cubic Ba2Ge4Te3Se7 (F-43m)
functional: ML-r2SCAN+rVV10
electron band mass: 0.61 m_0